Predictions of a model fitted to DFT for known or invented materials (not calculations):

NiCl₂(0001)/SnO(001) interface by ML-r2SCAN+rVV10 → interfacial dipole energy 0.51 eV
CuIr₂Y [P4mm, No. 99] by ML-DFT-r2SCAN → elastic stiffness constant C33 209 GPa
Ni₂Ga₃Sr₃Te₆ [Amm2, No. 38] by ML-r2SCAN+rVV10 → minimum Drude plasma frequency over polarization directions 0.54 eV
HfFr₂I₆ [Fm-3m, No. 225] by ML-r2SCAN+rVV10 → vibrational free energy at 298 K -96 meV/atom